# Predictions of a model fitted to DFT (not calculations)

Calculations on the (121) surface of Ti-Ir compound TiIr4 (I4/m) with ML-BEEF-vdW, on RPBE's structures yield an E_ads(H) from BEEF-vdW of -0.51 eV.

Calculations on the (110) surface of Mg2Ir5TiB2 (P4/mbm) with ML-r²SCAN yield an adsorption energy of NH3 calculated with the r²SCAN functional of -1.20 eV.

With ML-r²SCAN, we obtain for the (0001) surface of CsNaPaBr6 (cesium sodium protactinium bromide) (P-31c) a r2SCAN-calculated oxygen adsorption energy ΔE_O of 0.80 eV.

With ML-RPBE, we obtain for the (102) surface of AgCa2GaS4 (silver calcium gallium sulfide) (I-42m) a H adsorption energy (RPBE) of 0.74 eV.

With ML-r²SCAN, we obtain for the (111) surface of Y-Sc-Fe compound YSc2Fe (Pnma) a r2SCAN-calculated hydrogen adsorption energy ΔE_H of -1.16 eV.

Calculations on the (10-10) surface of Mg-Fe compound MgFe2 (P63/mmc) with ML-RPBE yield a H adsorption energy (RPBE) of -0.51 eV.

Calculations on the (0001) surface of Ti2PdC (titanium palladium carbide) (P63/mmc) with an ML model of the study of adsorption in HSE06+D4 (starting from r2SCAN's structures) yield an adsorption energy E_ads of CO calculated using HSE06 with the D4 dispersion correction of -3.19 eV.

With ML-RPBE, we obtain for the (001) surface of Ir-Sn-Hf compound Ir2SnHf (P21/m) a H adsorption energy (RPBE) of -0.44 eV.